Properties predicted by machine learning for real and hypothetical materials:

We ran ML-r2SCAN on non-crystalline Si0.42La0.3Al0.28O1.71 (remark: a learned potential made the glass) and found that its predicted E_g including tail states is 4.42 eV.
When non-crystalline Si0.65Al0.35OxNy (N/(N+O) = 0.12) is calculated with ML-r2SCAN (remark: a learned potential made the glass), the predicted E_g including tail states is 3.99 eV.